Estimated by a model fitted to DFT

[ML-predicted r2SCAN+rVV10] Pnma ZrPtGe(001) on P4/nmm CaHCl(001) (remark: this method failed a lab check: work of separation): separation work = 0.49 J/m²
[ML-predicted r2SCAN+rVV10] VN(100) [Fm-3m] grown on TiSb₂(110) [I4/mcm]: separation work = 1.13 J/m²
[ML-predicted r2SCAN+rVV10] Cu₃Al(001) [Pmmn] grown on Pd₇Se₄(110) [P2₁2₁2]: separation work = 2.61 J/m²
[ML-predicted r2SCAN+rVV10] NbAs(001) [I4₁md] grown on Tc(0001) [P6₃/mmc]: separation work = 4.84 J/m²
[ML-predicted r2SCAN+rVV10] interface between Ni(111) and K-terminated KMgF₃(001) (remark: this method failed a lab check: a work of adhesion's change between two substrates): ideal work of separation (W_sep) = 0.33 J/m²
[ML-predicted r2SCAN+rVV10] AlTi₄N₃(0001) [P6₃/mmc] grown on PdHg(110) [P4/mmm]: separation work = 3.6 J/m²
[ML-predicted r2SCAN+rVV10] Cc Cu2GeS3(010) on R-3m RbSmO2(0001): separation work = 0.46 J/m²
[ML-predicted r2SCAN+rVV10] CaPtO₃(110) [Cmcm] grown on MgSc₂S₄(110) [Fd-3m]: separation work = 2.31 J/m²